formula; space group; theory; remark; maximum zone-center phonon frequency (no LO-TO splitting) [cm^-1]
ilmenite-type calcium metastannate; -; ML-r2SCAN meta-GGA; without LO-TO splitting; 626
Al4Sc2Ra6O15; No. 13; ML-r2SCAN meta-GGA; without LO-TO splitting; 854
KU12Si4O18(SO4)2F; R-3m; ML-r2SCAN meta-GGA; without LO-TO splitting; 897
AcInBi2O6; No. 14; ML-r²SCAN+U; without LO-TO splitting; 577
Ta6Se; P-1; ML-r2SCAN meta-GGA; without LO-TO splitting; 278
TiPtSF6; No. 20; ML-r²SCAN+U; without LO-TO splitting; 725
Y3Sb5O12; No. 199; ML-r2SCAN meta-GGA; without LO-TO splitting; 707
CoSbO4; Cmmm; ML-r²SCAN+U; without LO-TO splitting; 793